Surrogate-model predictions

We ran ML-estimated HSE06 hybrid DFT on C on N's site next to Y on Ga's site in wurtzite GaN (P63mc) (remark: shallow levels aren't counted) and found that its E_CBM - E(5+/3+) is 3.17 eV. We ran ML-estimated HSE06 hybrid DFT on a nearest-neighbor Al_Si–N_O pair in α-quartz silica (remark: shallow levels aren't counted) and found that its E_CBM - E(-/2-) is 2.41 eV. We ran ML-estimated HSE06 hybrid DFT on a nearest-neighbor P_O–Gaᵢ pair in beta-gallium oxide (remark: shallow levels aren't counted) and found that its E_CBM - E(8+/6+) is 3.4 eV. When a nearest-neighbor Crᵢ–Feᵢ pair in zinc oxide is calculated with ML-estimated HSE06 hybrid DFT (remark: shallow levels aren't counted), the E_CBM - E(2+/+) is 0.69 eV. When a nearest-neighbor Ru_C–Si_C pair in 4H-silicon carbide is calculated with surrogate HSE06 hybrid DFT (remark: shallow levels aren't counted), the E_CBM - E(2+/+) is 1.44 eV. When Ga on O's site next to P on Al's site in rhombohedral LaAlO3 (R-3c) is calculated with ML-HSE06 hybrid DFT (remark: shallow levels aren't counted), the E_CBM - E(2+/+) is 2.65 eV. When a nearest-neighbor Re_In–Niᵢ pair in bixbyite indium oxide is calculated with ML-predicted HSE06 hybrid DFT (remark: shallow levels aren't counted), the E_CBM - E(3+/2+) is 0.97 eV. We ran ML-estimated HSE06 hybrid DFT on C on O's site next to interstitial Cu in HfZrO4 (Pc) (an ordered alloy) (remark: shallow levels aren't counted) and found that its E_CBM - E(-/3-) is 0.36 eV. When a nearest-neighbor Cd_Al–Sc_Al pair in theta-alumina is calculated with ML-HSE06 hybrid DFT (remark: shallow levels aren't counted), the E_CBM - E(0/-) is 5.54 eV.